* Na4Rb2Ge3P6 [Ibam]: ML-r2SCAN+rVV10 estimated gap slope with log volume -0.07 eV
* Zn3LaAs3 [P63/m]: ML-r²SCAN estimated gap slope with log volume 1.08 eV
* Pt2Li5H9 [I4/mcm]: ML-r²SCAN estimated gap slope with log volume 2.33 eV
* Co2C4N2H4SI2 [P-1]: ML-r2SCAN+rVV10 estimated gap slope with log volume 0.67 eV